Estimates for ideal, clean interfaces

Bi2O2S(110) covered by ScGe(010) by estimated r2SCAN+rVV10 (remark: this method failed a lab check: work of separation) => interfacial work of separation 1.69 J m⁻²
C2/m CoGe(110) on Fm-3m YN(100) by estimated r2SCAN+rVV10 (remark: this method failed a lab check: work of separation) => interfacial work of separation 1.6 J m⁻²